{"formula": "InP0.5625As0.4375/In0.125Al0.5625Ga0.3125As0.75P0.25 heterojunction, (001) orientation, at the in-plane lattice constant of InAs0.9375Sb0.0625", "xc": "ML-HSE06 + spin-orbit coupling", "remark": "this method failed a lab check", "valence band offset of InAs0.4375P0.5625 with respect to In0.125Al0.5625Ga0.3125As0.75P0.25 [eV]": -0.13}
{"formula": "Si0.90625Ge0.0625Sn0.03125/Sn0.0625Si0.9375 heterojunction, (001) orientation, at the in-plane lattice constant of Si0.5Ge0.5", "xc": "ML-HSE06 + spin-orbit coupling", "remark": "this method failed a lab check", "valence band offset of Si0.90625Ge0.0625Sn0.03125 with respect to Si0.9375Sn0.0625 [eV]": -0.01}